* Mn3MoO8 [P1]: ML-r²SCAN+U shifted to the HSE06 gap birefringence at 589 nm 0.50
* GeTe3Zr3 [I4_132, #214]: ML-r²SCAN+rVV10 ρ0λ product 45.5 ×10⁻¹⁶ Ω m²
* YNiSb [F-43m]: ML-r²SCAN shifted to the HSE06 gap + SOC ideal solar conversion efficiency of a 0.5 micron thick PV cell without phonon-assisted absorption 3.1 %
* Ir8MgNi16Sc7 [P-42m, #111]: ML-r2SCAN Young's modulus E 204 GPa
* GaHf4Rh3 [R-3m, #166]: ML-r2SCAN interband contribution to ε2 at 1.25 eV 27.4
* Fe10Sn12Zr [Cmmm, #65]: ML-r2SCAN position of the lowest plasmon resonance 16.4 eV
* AlBiSb2 [P-4m2, #115]: ML-r²SCAN+rVV10 and r²SCAN maximum clamped-film piezoelectric constant e31,f 0.159 C/m2
* HgO [Pnma, #62]: ML-r²SCAN+rVV10 frequency of the highest phonon mode 666 1/cm
* Cl6EuFr2Li [Fm-3m, #225]: ML-r²SCAN + SOC r2SCAN band gap with spin-orbit coupling 0.58 eV
* Au6Ca5Ga14InY3 [R3m, #160], Vac_Au^{×} center, Au-rich: ML-r2SCAN defect formation energy (no ionic relaxation) 1.68 eV
* film of Er(0001) on Co2MnSi(110): ML-r²SCAN+rVV10 work function of Er minus that of Co2MnSi -1.28 eV
* P4ZnZr8 [I4/m, #87]: ML-r2SCAN (remark: probably metallic, and in good metals electrons carry most of the heat) minimum lattice contribution to the thermal conductivity 0.94 W/m-K